{"formula": "1L PtSe₂ in contact with In(101)", "xc": "ML-r2SCAN+rVV10 with HSE06 band edges", "remark": "this method failed a lab check", "electron barrier [eV]": 0.62}